Estimated by a model fitted to DFT

compound	functional	remark	result
film of Ti(0001) on ZrN(110) (rock salt type)	ML-predicted r2SCAN+rVV10	this method has passed no lab check, and failed one on pairs that react	interface separation energy 4.24 J/m²
Ni3Si(110)/TmAu(110)	ML-predicted r2SCAN+rVV10	-	work of separation per unit area 3.91 J/m²
MoC(10-10)/RbHoS2(11-20)	ML-predicted r2SCAN+rVV10	this method failed a lab check: work of separation	work of separation per unit area 0.93 J/m²
ZrSi2(010)/Ta2AlC(0001)	ML-predicted r2SCAN+rVV10	-	work of separation per unit area 5.35 J/m²
MgCu2(111)/Na2Te(111)	ML-predicted r2SCAN+rVV10	this method failed a lab check: work of separation	work of separation per unit area 1 J/m²
WSe2(0001)/Cs2SnCl6(111)	ML-predicted r2SCAN+rVV10	-	work of separation per unit area 0.25 J/m²
AlSb(110)/AgInSe2(101)	ML-predicted r2SCAN+rVV10	-	work of separation per unit area 0.8 J/m²
V(100)/BeO(10-10)	ML-predicted r2SCAN+rVV10	this method failed a lab check: work of separation	work of separation per unit area 1.22 J/m²
Ti2C(111)/W2C(101)	ML-predicted r2SCAN+rVV10	-	work of separation per unit area 5.14 J/m²
MoSi2(001)/K2S3(110)	ML-predicted r2SCAN+rVV10	this method failed a lab check: work of separation	work of separation per unit area 0.6 J/m²
R-3m B(10-11) on P41212 TeO2(101)	ML-predicted r2SCAN+rVV10	-	work of separation per unit area 3.06 J/m²
I4/mmm TiH2(101) on P4/mmm MnPt(101)	ML-predicted r2SCAN+rVV10	-	work of separation per unit area 2.77 J/m²